Estimates, from a fitted model

# ML-estimated heat of formation [eV/atom]; ML-estimated thermal conductivity λ [W/(cm K)]
Co4Si3 (R-3m) | -0.43 0.201
FeSi3 | -0.24 0.103
Fe2BN3 | -0.40 0.235
Te4F9 | -1.76 0.0136
Cs2NdNaBr6 | -2.17 0.00480
Eu2MgGe2O7 | -2.74 0.0303
PbV2O7 | -1.89 0.0232
LaFe2 (P6_3/mmc, no. 194) | 0.00 0.079
K2MnBr6 | -1.38 0.0066
CuI2 | -0.23 0.0148
Ti3N4 | -1.55 0.071
TlLi9S5 (R-3c, no. 167) | -1.35 0.0234
BiAu | -0.04 0.290
ScAlCu2 | -0.41 0.384
GaAu3 | -0.12 0.281
Rb3Er2Br9 (R-3c) | -2.16 0.0059